Surrogate-model predictions for known or invented materials.

With ML-r2SCAN+rVV10 shifted to the HSE06 gap, we obtain for Rb$_2$NaInAg$_2$I$_8$ in I$\bar{4}$, tetragonal an estimated blueshift of the absorption onset from the bandgap of 0.074 eV.
With ML-DFT-r2SCAN, we obtain for BInAl$_2$O$_6$ in P2$_1$/m, monoclinic a tensile modulus of 266 GPa.